formula  theory  density [g/cm³]
Mg₀.₅₈Sr₀.₃₃Ta₀.₀₉O₁.₁₃ glass  an ML model of a learned potential  4.21